Machine-learning estimates, not calculations

We ran ML-estimated r²SCAN+rVV10 on Pm-3m LaZn(110) on P-3m1 Ni2In3(0001) and found that its work of separation W_sep is 2.3 J/m². We ran ML-estimated r²SCAN+rVV10 on a film of cubic LaRu2(110) on cubic copper niobium selenide (110) (remark: this method failed a lab check: work of separation) and found that its work of separation W_sep is 2.4 J/m². We ran ML-estimated r²SCAN+rVV10 on P4/mmm FePt(101) on I4/m Ti5Te4(100) and found that its work of separation W_sep is 1.3 J/m². When a film of orthorhombic zirconium monosilicide (001) on cubic praseodymium hexaboride (111) is calculated with ML-estimated r²SCAN+rVV10, the work of separation W_sep is 2 J/m². When a film of orthorhombic hafnium digermanide (001) on trigonal BaMg2Sb2(10-11) is calculated with ML-estimated r²SCAN+rVV10 (remark: this method failed a lab check: work of separation), the work of separation W_sep is 1 J/m². When I4/mmm TaNi2(001) on Fd-3m PrPt2(110) is calculated with ML-estimated r²SCAN+rVV10, the work of separation W_sep is 3.5 J/m². We ran ML-estimated r²SCAN+rVV10 on a film of cubic LiGa(111) on trigonal CaO2H2(0001) (remark: this method failed a lab check: work of separation) and found that its work of separation W_sep is 0.6 J/m². We ran ML-estimated r²SCAN+rVV10 on a film of hexagonal hafnium diboride (10-11) on cubic TiRu(100) and found that its work of separation W_sep is 4.8 J/m². We ran ML-estimated r²SCAN+rVV10 on a film of orthorhombic Ag3Sn(100) on cubic lanthanum dihydride (110) and found that its work of separation W_sep is 1.4 J/m². When a film of rhombohedral arsenic(0001) on tetragonal germanium dioxide (110) is calculated with ML-estimated r²SCAN+rVV10 (remark: this method failed a lab check: work of separation), the work of separation W_sep is 0.4 J/m². We ran ML-estimated r²SCAN+rVV10 on a film of hexagonal magnesium(10-11) on monoclinic molybdenum dioxide (100) and found that its work of separation W_sep is 1.9 J/m². We ran ML-estimated r²SCAN+rVV10 on a film of tetragonal copper dialuminide (110) on orthorhombic scandium monogermanide (001) and found that its work of separation W_sep is 1.9 J/m². We ran ML-estimated r²SCAN+rVV10 on CuAu(101) deposited on molybdenum disilicide (110) (remark: this method has passed no lab check, and failed one on pairs that react) and found that its work of separation W_sep is 2.9 J/m². When a film of cubic SmRh(111) on rhombohedral bismuth telluride (0001) is calculated with ML-estimated r²SCAN+rVV10 (remark: this method failed a lab check: work of separation), the work of separation W_sep is 1.9 J/m². We ran ML-estimated r²SCAN+rVV10 on a film of tetragonal yttrium tetraboride (110) on cubic calcium(111) and found that its work of separation W_sep is 3.3 J/m². We ran ML-estimated r²SCAN+rVV10 on a film of tetragonal pentatantalum trisilicide (110) on hexagonal Zr5Si3(10-10) and found that its work of separation W_sep is 4 J/m².